Estimated by a model fitted to DFT

HfMo2 (111) [Fd-3m]/Ho (0001) [P6_3/mmc] by ML-r2SCAN+rVV10 => work of separation W_sep 3.78 J m⁻²
As (0001) [R-3m]/Co2FeAl (110) [Fm-3m] by ML-r2SCAN+rVV10 => work of separation W_sep 1.63 J m⁻²
AgMg(110) on LaAlO3(11−20) (rhombohedral perovskite structure) by ML-r2SCAN+rVV10 (remark: this method failed a lab check: a work of adhesion's change between two substrates) => work of separation W_sep 1.3 J m⁻²
Si (110) [Fd-3m]/Cu2ZnGeS4 (110) [I-42m] by ML-r2SCAN+rVV10 => work of separation W_sep 1.47 J m⁻²
SrAgP (10-10) [P6_3/mmc]/PbSb2O6 (11-20) [P-31m] by ML-r2SCAN+rVV10 => work of separation W_sep 0.96 J m⁻²
ZrRh3 (100) [Pm-3m]/TaNi3 (010) [Pmmn] by ML-r2SCAN+rVV10 => work of separation W_sep 4.88 J m⁻²
Mo3B2 (110) [P4/mbm]/CuInTe2 (110) [I-42d] by ML-r2SCAN+rVV10 (remark: this method failed a lab check: work of separation) => work of separation W_sep 2.52 J m⁻²
PtSe2 (0001) [P-3m1]/ZrSi (111) [Cmcm] by ML-r2SCAN+rVV10 => work of separation W_sep 1.08 J m⁻²
F-43m AlP(110) on P42/mnm ZnF2(100) by ML-r2SCAN+rVV10 => work of separation W_sep 1.65 J m⁻²
P213 PtAl(100) on R-3 CrGeTe3(0001) by ML-r2SCAN+rVV10 (remark: this method failed a lab check: work of separation) => work of separation W_sep 0.74 J m⁻²
Ta3B2 (100) [P4/mbm]/AlN (10-10) [P6_3mc] by ML-r2SCAN+rVV10 (remark: this method failed a lab check: work of separation) => work of separation W_sep 2.51 J m⁻²
VTc (110) [Pm-3m]/Sr3P4 (100) [Fdd2] by ML-r2SCAN+rVV10 (remark: this method failed a lab check: work of separation) => work of separation W_sep 2.82 J m⁻²